Machine-learning estimates, not calculations

Formula & Method & Remark & Work of separation W$_{sep}$ [J m-2] \\
\hline
Ta(110) on B-ended Mo2B(001) (CuAl2 structure) & ML-estimated r2SCAN+rVV10 & this method has passed no lab check, and failed one on pairs that react & 5.58 \\
P63/mmc VP(10-10) on Cmcm CaTi2O4(001) & ML-estimated r2SCAN+rVV10 & - & 1.42 \\
I-42d CuAlSe2(110) on Fm-3m CdF2(110) & ML-estimated r2SCAN+rVV10 & - & 1.44 \\
NiSi$_3$P$_4$(102) grown on PrAlO$_3$(10$\bar{1}$4) & ML-estimated r2SCAN+rVV10 & - & 1.04 \\